Estimates for ideal, clean interfaces

1. P63/mmc Li3P(0001) on R-3m CuInO2(11-20): ML-predicted r2SCAN+rVV10 work of separation per unit area 1.4 J m⁻²
2. hexagonal Zr5Ge3(0001) with a trigonal Ta2C(0001) overlayer: ML-predicted r2SCAN+rVV10 work of separation per unit area 4.2 J m⁻²
3. trigonal BaMg2Bi2(0001) with a rhombohedral RbPrSe2(10-14) overlayer: ML-predicted r2SCAN+rVV10 work of separation per unit area 0.7 J m⁻²
4. orthorhombic K2SO4(100) with a L12-ordered CuAu3(111) overlayer: ML-predicted r2SCAN+rVV10 (remark: this method failed a lab check: work of separation) work of separation per unit area 0.3 J m⁻²
5. tetragonal CuAlS2(110) with a rhombohedral KSmS2(10-11) overlayer: ML-predicted r2SCAN+rVV10 work of separation per unit area 0.4 J m⁻²
6. cubic Pd3Sn(110) with a rhombohedral Ni3S2(10-11) overlayer: ML-predicted r2SCAN+rVV10 work of separation per unit area 2.1 J m⁻²
7. I4/mcm Ta2B(101) on C2/m Hf2Te(001): ML-predicted r2SCAN+rVV10 work of separation per unit area 2.6 J m⁻²
8. tetragonal TiH2(112) with a hexagonal Ti2InN(10-10) overlayer: ML-predicted r2SCAN+rVV10 work of separation per unit area 1.4 J m⁻²
9. cubic TbHg(110) with a tetragonal FePt(001) overlayer: ML-predicted r2SCAN+rVV10 work of separation per unit area 3.4 J m⁻²
10. film of Al3Sc(111) on OsO2(101): ML-predicted r2SCAN+rVV10 (remark: this method has passed no lab check, and failed one on pairs that react) interface separation energy 3.6 J m⁻²
11. film of Tl(0001) on WO2(111): ML-predicted r2SCAN+rVV10 (remark: this method has passed no lab check, and failed one on pairs that react) interface separation energy 0.8 J m⁻²
12. marcasite-type NiSb2(101) with a cubic V3Si(100) overlayer: ML-predicted r2SCAN+rVV10 work of separation per unit area 2.9 J m⁻²
13. orthorhombic KAuO2(010) with an orthorhombic ZrSi(010) overlayer: ML-predicted r2SCAN+rVV10 (remark: this method failed a lab check: work of separation) work of separation per unit area 0.3 J m⁻²
14. face-centered cubic Pd(111) with a monoclinic Pd5B2(201) overlayer: ML-predicted r2SCAN+rVV10 work of separation per unit area 3.4 J m⁻²
15. Pm-3m Ti3InN(110) on Fd-3m Ca2Ta2O7(110): ML-predicted r2SCAN+rVV10 (remark: this method failed a lab check: work of separation) work of separation per unit area 1.6 J m⁻²
16. Pnma ZrPtGe(100) on Cmcm TiSi2(001): ML-predicted r2SCAN+rVV10 work of separation per unit area 3.3 J m⁻²